Machine-learning estimates, not calculations

crystal & functional & work of separation [J m⁻²] \\
\hline
VP(10-10) [P6_3/mmc] with an Ir2P(100) [Fm-3m] overlayer & ML-estimated r2SCAN+rVV10 & 4.6 \\
ScPt3(111) [Pm-3m] with a Tb(0001) [P6_3/mmc] overlayer & ML-estimated r2SCAN+rVV10 & 3.9 \\
YbHg(111) [Pm-3m] with a LuMg(110) [Pm-3m] overlayer & ML-estimated r2SCAN+rVV10 & 2.1 \\
NbN(10-10) [P-6m2] with a NdGa2(10-12) [P6/mmm] overlayer & ML-estimated r2SCAN+rVV10 & 2.2 \\